Estimated by a model fitted to DFT

ML-estimated r2SCAN+rVV10 run on Pm-3m NbRh3(111) on Pm-3m VIr3(111) finished: work of separation = 6.08 J/m²
ML-estimated r2SCAN+rVV10 run on hexagonal Cd(101̄0) grown on cubic ZrMo₂(110) finished: work of separation = 2.82 J/m²